Estimated by a model fitted to DFT

ML-estimated hybrid DFT (HSE06) run on m-zirconia, In_Zr-C_O complex finished: binding energy (positive if they attract) (C_O(+4) + In_Zr(-1) → C_O–In_Zr(+3)) = 1.57 eV
ML-predicted hybrid DFT (HSE06) run on cubic C (carbon) (Fd-3m, no. 227), Li_i-P_C complex finished: binding energy (positive if they attract) (P_C(+1) + Li_i(+1) → P_C–Li_i(+2)) = -1.1 eV
ML-predicted hybrid DFT (HSE06) run on α-Al2O3 (R-3c), Hf on Al's site next to interstitial Cl finished: binding energy (positive if they attract) (Hf_Al(+1) + Cl_i(-1) → Hf_Al–Cl_i(0)) = 1.5 eV
ML-predicted hybrid DFT (HSE06) run on zinc-blende indium phosphide (F-43m, no. 216), Na_In-Cd_In complex finished: binding energy (positive if they attract) (between neutral defects) = 0.46 eV
ML-predicted hybrid DFT (HSE06) run on polar orthorhombic hafnium oxide (Pca2_1, no. 29), Zr_Hf-W_Hf complex finished: binding energy (positive if they attract) (between neutral defects) = 0 eV
estimated hybrid DFT (HSE06) run on CuAu-I ordered As2GaIn (P-4m2, no. 115), V_Ga-Ge_Ga complex, ordered alloy phase finished: binding energy (positive if they attract) (Fermi level at the valence band's top) = 0.36 eV
ML-hybrid DFT (HSE06) run on zinc-blende silicon carbide, Sr_C-Se_C complex finished: binding energy (positive if they attract) (Se_C(+2) + Sr_C(0) → Se_C–Sr_C(+2)) = 0.48 eV
ML-estimated hybrid DFT (HSE06) run on molybdenite (molybdenum disulfide) (P6_3/mmc, no. 194), Se_S-In_Mo complex finished: binding energy (positive if they attract) (In_Mo(-1) + Se_S(0) → In_Mo–Se_S(-1)) = -0.03 eV
ML-predicted hybrid DFT (HSE06) run on monoclinic HfZrO4 (HZO) (Pc, no. 7), V_O-P_Hf complex, ordered alloy phase finished: binding energy (positive if they attract) (P_Hf(-1) + v_O(0) → P_Hf–v_O(-1)) = 1.13 eV
ML-predicted hybrid DFT (HSE06) run on zinc-blende SiGe (F-43m), As on Si's site next to Hf on Ge's site, an ordered alloy finished: binding energy (positive if they attract) (Fermi level at the valence band's top) = 0.35 eV
ML-hybrid DFT (HSE06) run on InGaZnO4 (P2/m), Be on In's site next to Na on In's site, an ordered alloy finished: binding energy (positive if they attract) (between neutral defects) = 1.09 eV
ML-hybrid DFT (HSE06) run on sinoite (disilicon dinitride oxide), Sr_Si-In_Si complex finished: binding energy (positive if they attract) (In_Si(-1) + Sr_Si(0) → In_Si–Sr_Si(-1)) = 0.6 eV